# Learned estimates of DFT results for known or invented materials (not first-principles results)

C8H36N4O16P4 [P-1, triclinic]; ML-r²SCAN+rVV10; hole effective mass 14.1 m_e
WMo2N3 [P63mc, hexagonal]; ML-DFT (r2SCAN); average linear thermal expansion coefficient at 300 K 4.7 ppm/K
Rb2Ge2Te3 [C2/c, monoclinic], (111)-oriented surface; ML-r²SCAN+rVV10; surface energy per unit area 0.24 J/m2
Ca in the Ir matrix (T = 600 K); ML-DFT (r2SCAN); segregation free energy at grain boundaries (ΔF_seg) -1.50 eV